Formula, Theory, Remark, E [GPa]
"a-Ge–As–P (12 at.% Ge, 25 at.% As and 63 at.% P)", ML-r2SCAN+rVV10, a learned potential made the glass, 35
amorphous Ta73Te27 oxide, ML-r2SCAN+rVV10, a learned potential made the glass, 78
amorphous C71Al23H6 at 1.862 g/cm³, ML-r2SCAN+rVV10, a learned potential made the glass, 134
amorphous C66Sr22H12 at 2.901 g/cm³, ML-r2SCAN+rVV10, a learned potential made the glass, 213